Machine-learning estimates, not calculations

compound	system	theory	migration barrier [eV]
3C-carborundum	Niᵢ migration, q=+2	ML-estimated HSE06 hybrid DFT	2.82